Estimated by a model fitted to DFT

| Crystal | Functional | Remark | Work of separation [J/m²] |
|---|---|---|---|
| Ga(010)/Cu2O(111) stack | ML-r²SCAN+rVV10 | this method failed a lab check: a work of adhesion's change between two substrates | 1.76 |
| RbHoS2(11-20) with an α-W(110) overlayer | ML-r²SCAN+rVV10 | this method failed a lab check: work of separation | 1.52 |